To the reader: each result here is what a machine-learned model estimates the named functional would give, not a calculation or measurement. Some random noise has been added.

Next is Ni on La's site next to vanadium on Al's site in rhombohedral LaAlO3 (R-3c), where ML-HSE06 puts the binding energy (positive if they attract) (between neutral defects) at about 1.5 eV.
Within the ML-r²SCAN+rVV10 approximation, the film-substrate work of separation (including relaxation, with the impurity remaining on the surface where it is more stable) for Ni(001) on lithium niobate-type LiTaO₃(11-20) with nitrogen at 1/4 monolayer coverage trapped beneath the film (remark: this method failed a lab check: a work of adhesion's change between two substrates) takes the value 1.25 J m⁻².
[ML-r²SCAN] The dopant segregation energy (positive if the dopant prefers the semiconductor interior to every interface site) for the Zr₅Si₃ (Mn5Si3 type)/Si(111) heterointerface hosting the Al_i defect (remark: an idealized interface) is -2.30 eV.
Next is substitutional antimony on the Si site at the CrGe/Si(111) interface (remark: an idealized interface), where ML-r²SCAN puts the dopant segregation energy (best interface site relative to the semiconductor interior, negative if the interface is preferred) at -0.7 eV.
The short answer is that the ML-HSE06 pair binding energy for neutral pair from neutral constituents (positive = bound) for In on Sc's site next to interstitial Sc in cubic Sc2O3 (Ia-3) is 0.9 eV.
Note that the ML-HSE06 binding energy (neutral defects, energy released on pairing) for a S dopant on an O site paired with an interstitial H atom in anatase O2Ti is 0.1 eV.
The entry for a single nickel interstitial at the boundary between Si(100) and a film of Mo₃Ga (relaxed from COD 4003990) (remark: an idealized interface) records the ML-r²SCAN segregation energy (minimum dopant energy over interface sites minus its energy within the semiconductor) as -1.7 eV.
The entry for an extra oxygen atom between lattice sites at the boundary between Si(110) and a film of TiAl₂ (relaxed from COD 1528043) (remark: an idealized interface) records the ML-r²SCAN segregation energy (energy change on moving the dopant from inside the semiconductor to its most stable interface site) as -1.0 eV.
For the niobium interstitial at the interface of Ge(100) with an overlayer of Cd (remark: an idealized interface), we find the ML-r²SCAN segregation energy (negative when the best interface site is more stable than a site inside the semiconductor) to be about -1.5 eV.
The predicted pair binding energy for neutral pair from neutral constituents (energy released on pairing) for Cr_i–Si_Ge in tetragonal GeO2, using ML-HSE06, is 0.68 eV.
For the segregation energy per dopant atom of one nitrogen atom in place of a host Ge atom at the Ru₂Si/Ge(111) interface (remark: an idealized interface), ML-r²SCAN yields -2.6 eV.
